Surrogate-model predictions

According to surrogate HSE06, a complex of substitutional Sr on the Al sublattice and the Al vacancy in θ-Al2O3 (space group C2/m) has an energy released by the reaction Sr_Al(0) + v_Al(+1) → Sr_Al–v_Al(+1) of 2.08 eV.
According to ML-estimated HSE06, Si on C's site next to Zn on C's site in 4H-SiC (space group P63mc) has a binding energy (positive if they attract) (Si_C(0) + Zn_C(-2) → Si_C–Zn_C(-2)) of -0.13 eV.